| Crystal | Symmetry | System | Functional | Remark | Result |
|---|---|---|---|---|---|
| Te3PbS6O | Cm | Tl(Pb) center, in the growth regime where the defect forms most readily | ML-r2SCAN+rVV10 with HSE06 band edges | further charges may be stable | energy of defect formation with the Fermi level at the gap centre 0.10 eV |
| CaZnOSe | R3m | Se(i) center, in the growth regime where the defect forms most readily | ML-r2SCAN with HSE06 band edges | further charges may be stable | energy of defect formation with the Fermi level at the gap centre 2.51 eV |
| Mg2MnVO4 | Pmma | V vacancy, in the growth that favours it most | ML-r2SCAN with HSE06 band edges | further charges may be stable | energy of defect formation with the Fermi level at the gap centre 0.52 eV |
| Mg2Ti3O8 | P6_3mc | Li(i) center, in the growth regime where the defect forms most readily | ML-r2SCAN with HSE06 band edges | further charges may be stable | energy of defect formation with the Fermi level at the gap centre -1.50 eV |
| orthorhombic AgGaS2 | - | O(i) center | an ML model of the study of a defect (r2SCAN, against HSE06's band edges, with one trapped carrier's self-interaction removed) | further charges may be stable | mid-gap defect formation energy in the most favourable chemical-potential limit 1.78 eV |
| Zn4Se3S | P-43m | N on S's site, in the growth that favours it most | ML-r2SCAN with HSE06 band edges | further charges may be stable | energy of defect formation with the Fermi level at the gap centre 1.60 eV |
| SrCaSe2 | P4/nmm | Li(Ca) center, in the growth regime where the defect forms most readily | ML-r2SCAN+rVV10 with HSE06 band edges | further charges may be stable | energy of defect formation with the Fermi level at the gap centre 0.11 eV |
| BaSi2O5 | C2/c | P(Si) center, in the growth regime where the defect forms most readily | ML-r2SCAN with HSE06 band edges | further charges may be stable | energy of defect formation with the Fermi level at the gap centre 0.28 eV |
| Hg5Zn7S12 | P2_1 | Hg(i) center, in the growth regime where the defect forms most readily | ML-r2SCAN+rVV10 with HSE06 band edges | further charges may be stable | energy of defect formation with the Fermi level at the gap centre 1.65 eV |
| chalcopyrite BeSnP2 | - | Ta(Sn) center, in the growth regime where the defect forms most readily | ML-r2SCAN with HSE06 band edges | further charges may be stable | energy of defect formation with the Fermi level at the gap centre 2.39 eV |
| TiO2 | P3_121 | Ga(Ti) center | an ML model of the study of a defect (r2SCAN, against HSE06's band edges, with one trapped carrier's self-interaction removed) | further charges may be stable | mid-gap defect formation energy in the most favourable chemical-potential limit 1.08 eV |
| Sr5As2S2 | Cmcm | Mn(Sr) center, in the growth regime where the defect forms most readily | ML-r2SCAN+rVV10 with HSE06 band edges | further charges may be stable | energy of defect formation with the Fermi level at the gap centre 1.05 eV |
| Mg2Ga2PN5 | Pna2_1 | N(Mg) center, in the growth regime where the defect forms most readily | ML-r2SCAN+rVV10 with HSE06 band edges | further charges may be stable | energy of defect formation with the Fermi level at the gap centre 6.79 eV |
| Sn3GeS8 | P-3m1 | S(Ge) center, in the growth regime where the defect forms most readily | ML-r2SCAN with HSE06 band edges | further charges may be stable | energy of defect formation with the Fermi level at the gap centre 1.60 eV |
| Ca(BF4)2 | Pnma | In(Ca) center, in the growth regime where the defect forms most readily | ML-r2SCAN with HSE06 band edges | further charges may be stable | energy of defect formation with the Fermi level at the gap centre 0.44 eV |
| DyTlZn12Sb6Te11 | P-1 | F(Te) center, in the growth regime where the defect forms most readily | ML-r2SCAN+rVV10 with HSE06 band edges | further charges may be stable | energy of defect formation with the Fermi level at the gap centre 1.62 eV |